Machine-learning estimates, not calculations

Formula	Space group	System	Method	Remark	Result
bixbyite yttrium sesquioxide	-	Y-site Sr complexed with O-site F	surrogate HSE06	shallow levels aren't counted	E(1-/2-) - E<sub>VBM</sub> 5.48 eV
C-type scandium sesquioxide	-	Sc-site Zr complexed with O-site C	ML-HSE06	shallow levels aren't counted	E(3+/2+) - E<sub>VBM</sub> 2.61 eV
bixbyite diindium trioxide	Ia-3	Co at an interstitial site complexed with O-site C	ML-HSE06	shallow levels aren't counted	E(3+/1+) - E<sub>VBM</sub> 2.08 eV
monoclinic zirconium(IV) oxide	P2<sub>1</sub>/c	Zr-site Cu complexed with Zr-site Ca	ML-HSE06	shallow levels aren't counted	E(0/1-) - E<sub>VBM</sub> 0.9 eV
C	Fd-3m	P on C's site next to interstitial K	surrogate HSE06	shallow levels aren't counted	E(2+/1+) - E<sub>VBM</sub> 3.34 eV
HfSiO4	I41/amd	F on O's site next to Ga on Hf's site	surrogate HSE06	shallow levels aren't counted	E(0/2-) - E<sub>VBM</sub> 5.66 eV
Si2N2O	Cmc21	P on N's site next to Sc on Si's site	estimated HSE06	shallow levels aren't counted	E(1+/0) - E<sub>VBM</sub> 1.53 eV
aluminium nitride (AlN)	-	Al-site La complexed with Al-site Ga	ML-predicted HSE06	shallow levels aren't counted	E(2+/1+) - E<sub>VBM</sub> 0.05 eV
alpha-quartz SiO2	P3221	Se on O's site next to interstitial Cr	ML-HSE06	shallow levels aren't counted	E(0/1-) - E<sub>VBM</sub> 7.02 eV
α-aluminum(III) oxide	R-3c	Al-site La complexed with Al-site Be	surrogate HSE06	shallow levels aren't counted	E(1+/0) - E<sub>VBM</sub> 1.2 eV
magnesium monoxide (MgO)	-	Mg-site K complexed with Mg-site Hf	ML-HSE06	shallow levels aren't counted	E(0/1-) - E<sub>VBM</sub> 6.1 eV
elemental silicon (Si)	-	substitutional Ti atom complexed with a substitutional Ga atom	ML-HSE06	shallow levels aren't counted	E(0/1-) - E<sub>VBM</sub> 0.32 eV
ordered Hf<sub>0.5</sub>Zr<sub>0.5</sub>O<sub>2</sub>	Pc	Zr-site W complexed with Hf-site Sc, an ordered alloy	surrogate HSE06	shallow levels aren't counted	E(0/1-) - E<sub>VBM</sub> 3.75 eV
gallium monoarsenide (GaAs)	-	As-site P complexed with Ga-site Cu	ML-estimated HSE06	shallow levels aren't counted	E(0/1-) - E<sub>VBM</sub> 0.22 eV
m-hafnium(IV) oxide	-	Fe at an interstitial site complexed with Hf-site La	ML-HSE06	shallow levels aren't counted	E(0/1-) - E<sub>VBM</sub> 3.86 eV
molybdenite (moly disulfide)	P6<sub>3</sub>/mmc	Mo-site Hf complexed with S-site Ga	surrogate HSE06	shallow levels aren't counted	E(0/1-) - E<sub>VBM</sub> 0.45 eV